InMn2O6Sb (C2/c); ML-r2SCAN+U; estimated Eg^dir: 1.10 eV
LiNO3 (R-3c); ML-r2SCAN+rVV10; estimated Eg^dir: 3.88 eV
Ca3P4Si (P-1); ML-GW (G₀W₀@r2SCAN); estimated Eg^dir: 2.02 eV
F6KN (Fm-3m); ML-HSE06 hybrid DFT; estimated Eg^dir: 5.68 eV
BaP4Pr4S (I4/m); ML-HSE06 hybrid DFT (remark: 4f levels left out); estimated Eg^dir: 0.58 eV
Pb3CrO6 (C2/m); ML-HSE06 hybrid DFT; estimated Eg^dir: 2.71 eV
PaRb2Se6Y2 (P4/m); ML-r2SCAN+rVV10; estimated Eg^dir: 0.81 eV
AcAl3O7Sr (Cmm2); ML-r2SCAN+rVV10; estimated Eg^dir: 4.90 eV
PoSeTe (R-3); ML-rev-vdW-DF2; estimated Eg^dir: 0.38 eV
S19Sc10 (P42/n); ML-HSE06 hybrid DFT; estimated Eg^dir: 1.43 eV
SrMgTe2 (R3); ML-r2SCAN+rVV10; estimated Eg^dir: 2.55 eV
O2RbV (P-1); ML-HSE06 hybrid DFT; estimated Eg^dir: 2.69 eV
K2Se4SrTh (P2/m); ML-r2SCAN+rVV10; estimated Eg^dir: 2.34 eV
F6SnTe (R-3); ML-r2SCAN meta-GGA; estimated Eg^dir: 3.63 eV
PrHf2ZrBiPbO10 (P-1); ML-r2SCAN meta-GGA (remark: 4f levels left out); estimated Eg^dir: 3.34 eV
Ba3FeNiO5 (Cm); ML-r2SCAN+U; estimated Eg^dir: 1.67 eV